Learned estimates of DFT results for materials that may not exist

- InGaP (In fraction 0.4375)/In0.3125Al0.375Ga0.3125As heterojunction, strained to Al0.0625Ga0.9375As (001): ML-HSE06 + spin-orbit coupling (remark: this method failed a lab check) electron barrier from the first layer into the second -0.13 eV
- In0.625Al0.0625Ga0.3125P/AlAs0.75Sb0.25 on GaP(001): ML-HSE06 + spin-orbit coupling (remark: this method failed a lab check) hole barrier from the first layer into the second -0.45 eV